1. ZnTe/InAlSb (In content 43.75%) heterostructure (substrate: ZnTe(001)): ML-HSE06+SOC (remark: this method failed a lab check) valence band offset (ZnTe relative to In0.4375Al0.5625Sb) -0.7 eV
2. GaAs/Al0.0625Ga0.9375P0.875Sb0.125 heterostructure (substrate: GaAs(001)): ML-HSE06+SOC (remark: this method failed a lab check) valence band offset (GaAs relative to Al0.0625Ga0.9375P0.875Sb0.125) 0.1 eV
3. In0.4375Al0.5625As0.5P0.5/In0.5Al0.5As0.5P0.5 heterostructure (substrate: InP(001)): ML-HSE06+SOC (remark: this method failed a lab check) valence band offset (In0.4375Al0.5625As0.5P0.5 relative to In0.5Al0.5As0.5P0.5) 0.0 eV
4. In0.6875Ga0.3125As/In0.5Al0.5As0.0625P0.9375 on In0.625Al0.375As(110): ML-HSE06+SOC (remark: this method failed a lab check) valence band offset (In0.6875Ga0.3125As relative to In0.5Al0.5As0.0625P0.9375) 0.5 eV
5. InAlSb (In content 25%)/InP heterostructure (substrate: In0.9375Ga0.0625As(110)): ML-HSE06+SOC (remark: this method failed a lab check) valence band offset (In0.25Al0.75Sb relative to InP) 0.8 eV
6. InGaAs (In content 18.75%)/ZnSe heterostructure (substrate: In0.125Ga0.875As(001)): ML-HSE06+SOC (remark: this method failed a lab check) valence band offset (In0.1875Ga0.8125As relative to ZnSe) 0.9 eV
7. In0.9375Al0.0625As0.1875P0.8125/In0.6875Ga0.3125As0.625Sb0.375 heterostructure (substrate: In0.625Al0.375As(001)): ML-HSE06+SOC (remark: this method failed a lab check) valence band offset (In0.9375Al0.0625As0.1875P0.8125 relative to In0.6875Ga0.3125As0.625Sb0.375) -0.8 eV
8. CdSe/HgMgSe (Hg content 43.75%) heterostructure (substrate: Zn0.125Cd0.875Se(001)): ML-HSE06+SOC (remark: this method failed a lab check) valence band offset (CdSe relative to Hg0.4375Mg0.5625Se) 0.1 eV
9. InGaAs (In content 37.5%)/CdMgSe (Cd content 43.75%) heterostructure (substrate: InP(110)): ML-HSE06+SOC (remark: this method failed a lab check) valence band offset (In0.375Ga0.625As relative to Cd0.4375Mg0.5625Se) 1.3 eV
10. InGaAs (In content 75%)/InGaSb (In content 31.25%) heterostructure (substrate: InP(001)): ML-HSE06+SOC (remark: this method failed a lab check) valence band offset (In0.75Ga0.25As relative to In0.3125Ga0.6875Sb) -0.9 eV
11. In0.375Ga0.625As0.875Sb0.125/InAsP (P content 62.5%) heterostructure (substrate: InAs(001)): ML-HSE06+SOC (remark: this method failed a lab check) valence band offset (In0.375Ga0.625As0.875Sb0.125 relative to InAs0.375P0.625) 0.4 eV
12. Si/GaAsP (P content 12.5%) heterostructure (substrate: GaP(001)): ML-HSE06+SOC (remark: this method failed a lab check) valence band offset (Si relative to GaAs0.875P0.125) -0.4 eV
13. SiGe (Ge content 53.125%)/Si0.21875Ge0.6875Sn0.09375 heterostructure (substrate: Si(110)): ML-HSE06+SOC (remark: this method failed a lab check) valence band offset (Si0.46875Ge0.53125 relative to Si0.21875Ge0.6875Sn0.09375) -0.5 eV
14. Al0.6875Ga0.3125As/In0.75Al0.25P on GaSb(001): ML-HSE06+SOC (remark: this method failed a lab check) valence band offset (Al0.6875Ga0.3125As relative to In0.75Al0.25P) 0.3 eV
15. InAlAs (In content 62.5%)/AlSb heterostructure (substrate: GaSb(110)): ML-HSE06+SOC (remark: this method failed a lab check) valence band offset (In0.625Al0.375As relative to AlSb) -0.3 eV
16. InAs/In0.8125Al0.1875As0.875P0.125 heterostructure (substrate: GaSb(001)): ML-HSE06+SOC (remark: this method failed a lab check) valence band offset (InAs relative to In0.8125Al0.1875As0.875P0.125) 0.1 eV